Estimates, from a fitted model

# ML-estimated band gap E_g [electron-volts]; ML-estimated average atomic volume [Å³ per atom]; ML-estimated Debye temperature [kelvin]
RbAlSi2.2Ge0.8O8, 6.7 14.55 467
GaPd₄S₈, 1.1 19.23 256
Zr0.6Ti0.4S3, 1.5 19.53 312
SrIr₂.₄Rh₁.₆In₂Ge₄, 0.24 18.82 274
Zr₀.₉₅Ti₀.₀₅V₂O₇, 2.8 17.03 383
Ag₂Be₀.₉Mg₀.₁SnTe₄, 0.9 29.6 180
Ba₃B₁.₆Sb₀.₄S₆ [P2₁/c, no. 14], 2.9 25.6 224
Mo₀.₈₂Ge₀.₁₈S₀.₃₄Se₁.₆₆, 1.2 20.5 253
MnV₂Bi₂Se₉, 0.56 24.2 175
CuAl₀.₇Gd₀.₃SnO₄, 2.7 11.41 485
EuNbS₄, 1.5 22.2 253
Hg₀.₉₉Sr₀.₀₁SO₄, 4.1 12.66 253
Na₀.₉₅Cs₀.₀₅BiS₂, 0.9 24.3 236
RbGeCl2.88Br0.12, 3.6 30.9 159
SrCu₀.₀₄Cr₀.₉₆O₄, 1.9 14.37 360
Tl2GeSe3, 1.4 29.0 126
RbTlBr4, 2.4 37.3 104
LiMg₂GaO₂.₄S₁.₆, 4.5 14.60 485
Tl2Pb(MnO4)2, 1.6 12.41 306
EuB4S7, 2.7 16.44 411
RbAuCl₃ [I4/mmm, no. 139], 1.7 29.3 135
La3CoCuS7, 1.4 21.5 275
HoCrMoO₆, 1.8 12.12 454
BaAg₂SnS₃.₄Se₀.₆, 1.7 25.2 187